According to ML-r2SCAN meta-GGA, As₂Se₂S [C2/m] has a G of 12.2 GPa.